SrTi$_2$IrRh$_7$ (space group Imma, #74) by ML-DFT-r2SCAN → B/G ratio 2.2